ML estimates:

formula; space group; functional; lowest plasmon [eV]
MgAu2Ga; No. 59; ML-r²SCAN; 12
Y2GeSb; No. 63; ML-r2SCAN+rVV10; 15
ScCu2In; Fm-3m; ML-r²SCAN; 13
Te2Ca3Ag2; No. 12; ML-r²SCAN; 10
La6Cr2O; No. 225; ML-r²SCAN; 10
Zr22Mn2SnBi11N4; No. 143; ML-r²SCAN; 17
Co2MgGa6; No. 164; ML-r²SCAN; 15
Ca2GaN; No. 62; ML-r2SCAN+rVV10; 11